Surrogate-model predictions

We ran ML-HSE on a Ni interstitial adjacent to substitutional Hf on the Ga site in alpha-gallium(III) nitride and found that its complex binding energy (energy cost of separating the pair) for Hf_{Ga}^{+} + Ni_{i}^{2+} → (Hf_{Ga}-Ni_{i})^{3+} is -1.09 eV.